Machine-learning estimates for known or invented materials (not calculations).

[ML-r2SCAN meta-GGA] AgNbAu6 in Cm, (11-1) surface: γ_surf = 1.10 J m-2